Approximate values from a learned model for known or invented materials:

Calculations on La2NiTiS5 [Cmc21] with ML-r2SCAN meta-GGA yield an electronic density of states at the Fermi level N(EF) of 0.073 per eV per atom. Calculations on Hf2Pt2Cu2InAl [P-4m2] with ML-r2SCAN meta-GGA yield a longitudinal sound velocity of 4.13 km s⁻¹.